# Values estimated by a neural network for real and hypothetical materials (not first-principles results)

NaLi2NiCO7P (space group No. 2)
functional: ML-r2SCAN+U
highest magnetic moment on any atom: 1.74 μ_B

Ru3V2Zr (space group No. 123)
functional: ML-r2SCAN
absorptive part of the interband relative permittivity at 2 eV: 39.6

Au5MgS4 (space group Immm)
functional: ML-r2SCAN
L* value: 59.6

Pt12Co5Al7Mn3Ca6 (space group No. 193)
functional: ML-r2SCAN
magnetic moment per atom: 0.001 μ_B/atom